Values estimated by a neural network for known or invented materials:

Calculations on a Mg_Cu center in AgCuAl₂O₄ in P6̄m2, #187 with ML-HSE (remark: further charges may be stable) yield a transition level below conduction band (+1/0) of 0.22 eV.